Estimates, from a fitted model

# ML-estimated band-gap energy [eV]; ML-estimated room-temperature thermal conductivity [W/(cm K)]; ML-estimated Debye temperature θ_D [K]; ML-estimated volume per atom [Å³]
NaGa3Se5: 2.80, 0.0141, 200, 25.5
Hg6Bi0.75Sb4.25I7: 1.49, 0.00365, 114, 34.9
ZnGa2GeAs2P2: 1.82, 0.101, 376, 21.3
BeGeS2: 2.36, 0.082, 339, 18.68
MgPrAgS2.94In0.06: 2.40, 0.0097, 287, 21.2
ZnSn3Ba3S4Se4: 1.92, 0.0057, 204, 28.5
GaN0.9999C0.0001: 3.37, 1.81, 636, 11.47
Cs2SnI3.54Cl2.46: 1.91, 0.00455, 108, 39.0
Hf1.95Zr0.05N2O: 3.13, 0.058, 430, 12.19
Cs1.8Na0.2HgSn3Te8: 1.12, 0.00346, 121, 39.1
Ir2Ba2O7: 0.06, 0.0202, 301, 14.19
rhombohedral Sb2TeSSe (R3m): 0.51, 0.0063, 185, 27.9
PrKC2O6: 5.80, 0.0145, 373, 13.16
Sr2Sc2O5: 5.36, 0.0296, 466, 14.52
SnSe0.8004Te0.0696S0.1I0.03: 0.81, 0.0065, 188, 27.6
W2NbCsO7: 1.10, 0.0263, 374, 14.03